Estimated by a model fitted to DFT

* F-43m GaN(111)A on P-3m1 Tm2O2S(0001): ML-r2SCAN+rVV10 work of interfacial separation 2.4 J/m2
* Rh (111) bonded to MoC (101̄0): ML-r2SCAN+rVV10 (remark: this method has passed no lab check, and failed one on pairs that react) work of separation (WoS) 5.2 J/m2
* P-3m1 Er2O2Se(0001) on Cmc21 Rb2S3(110): ML-r2SCAN+rVV10 work of interfacial separation 0.3 J/m2
* P63/mmc Ti3AlC2(0001) on Pn-3m SiC2N4(111): ML-r2SCAN+rVV10 (remark: this method failed a lab check: work of separation) work of interfacial separation 2.5 J/m2
* Pmmn TaNi3(010) on Pm-3m ZrRu(110): ML-r2SCAN+rVV10 work of interfacial separation 4.7 J/m2
* I41md TaP(101) on I-42d AgGaTe2(101): ML-r2SCAN+rVV10 (remark: this method failed a lab check: work of separation) work of interfacial separation 1.6 J/m2
* YGa₂ (0001) (P6/mmm) covered by ScSb (100) (Fm3̄m): ML-r2SCAN+rVV10 work of interfacial separation 1.8 J/m2
* Ge₄As₂Te₇ (0001) (R3̄m) covered by CuAl (001) (C2/m): ML-r2SCAN+rVV10 (remark: this method failed a lab check: work of separation) work of interfacial separation 1 J/m2
* Pbcn W2C(101) on Cmcm Pd3S(110): ML-r2SCAN+rVV10 work of interfacial separation 4.3 J/m2
* I4/mmm Pt2Si(112) on P42/mnm GeO2(110): ML-r2SCAN+rVV10 (remark: this method failed a lab check: work of separation) work of interfacial separation 0.9 J/m2
* Pm-3m TiTc(110) on Fm-3m BaS(100): ML-r2SCAN+rVV10 (remark: this method failed a lab check: work of separation) work of interfacial separation 1.3 J/m2
* BaNb₄O₆ (100) (P4/mmm) covered by YSe (100) (Fm3̄m): ML-r2SCAN+rVV10 work of interfacial separation 2 J/m2
* V₅Si₃ (100) (I4/mcm) covered by MoGe₂ (001) (Pnma): ML-r2SCAN+rVV10 work of interfacial separation 4.2 J/m2
* La₂O₃ (0001) (P3̄m1) covered by LaNbO₄ (221̄) (C2/c): ML-r2SCAN+rVV10 work of interfacial separation 1.6 J/m2
* Ni (110) (Fm3̄m) covered by LaPt₂ (110) (Fd3̄m): ML-r2SCAN+rVV10 work of interfacial separation 3.4 J/m2
* Bi₄Ge₃O₁₂ (110) (I4̄3d) covered by CaTiO₃ (001) (Pnma): ML-r2SCAN+rVV10 work of interfacial separation 1.2 J/m2
* Ti (0001) bonded to Ti-terminated CaTiO₃ (010): ML-r2SCAN+rVV10 (remark: this method failed a lab check: a work of adhesion's change between two substrates) work of separation (WoS) 3.1 J/m2
* Al (111) (Fm3̄m) covered by InBi (102) (P4/nmm): ML-r2SCAN+rVV10 work of interfacial separation 0.7 J/m2
* ErMg (110) (Pm3̄m) covered by Ti₃Ge (110) (I4̄): ML-r2SCAN+rVV10 work of interfacial separation 2.5 J/m2
* V (110) bonded to rutile-structured SiO₂ (110): ML-r2SCAN+rVV10 (remark: this method failed a lab check: a work of adhesion's change between two substrates) work of separation (WoS) 2.1 J/m2
* AlF₃ (011̄2) (R3̄c) covered by W (110) (Pm3̄n): ML-r2SCAN+rVV10 (remark: this method failed a lab check: work of separation) work of interfacial separation 0.7 J/m2
* TiSi₂ (001) (Cmcm) covered by Pd₇Se₄ (010) (P2₁2₁2): ML-r2SCAN+rVV10 work of interfacial separation 2.8 J/m2
* ZrSe₃ (001) (P2₁/m) covered by IrO₂ (100) (P4₂/mnm): ML-r2SCAN+rVV10 (remark: this method failed a lab check: work of separation) work of interfacial separation 0.6 J/m2
* PrAlO₃ (101̄4) (R3̄c) covered by NiSi₃P₄ (102) (I4̄2m): ML-r2SCAN+rVV10 work of interfacial separation 1 J/m2